# Surrogate-model predictions for possibly hypothetical materials

When cubic NbNi4Au [F-43m] is calculated with ML-DFT (PBEsol), the DOS at E_F is 0.7 per eV per atom.

We ran ML-DFT (r2SCAN) on tetragonal Zr6MnPd5 [P-42m] and found that its ρ_0λ along the best axis is 11 ×10⁻¹⁶ Ω m².

We ran ML-DFT (r2SCAN) on monoclinic K2BePuO6 [C2/m] and found that its μ_0M is 0.08 T.

We ran ML-DFT (r2SCAN) on ScMn9Au3 [C2/m] and found that its smallest intraband plasma frequency is 1.7 eV.

When MgSi(AsO4)2 [C2/m] is calculated with ML-DFT (r2SCAN), the electronic contribution to the polarizability is 13 Å³ per formula unit.

We ran ML-DFT (r2SCAN) on Yb3Pd2Ga9 [P-31c] and found that its colour parameter L* is 82.

When monoclinic K2Li2CrTe4 [C2/m] is calculated with ML-r2SCAN+rVV10, the root-mean-square Fermi velocity is 3.3 ×10⁵ m/s.

We ran ML-DFT (r2SCAN) on tetragonal NbAu4Zn3 [P4/mmm] and found that its root-mean-square Fermi velocity is 9 ×10⁵ m/s.

We ran ML-r2SCAN+U and HSE06 on triclinic TlCdF6 [P-1] and found that its double refraction is 0.31.

We ran ML-DFT (r2SCAN) on orthorhombic Sn2Cu3 [Cmce] and found that its hyperbolic bandwidth is 0.00 eV.

We ran ML-DFT (r2SCAN) on LaPd5P3 [Cmcm] and found that its colour parameter L* is 75.

We ran ML-DFT (r2SCAN) on tetragonal ScHfAl6 [P4/mmm] and found that its elastic constant C13 is 54 GPa.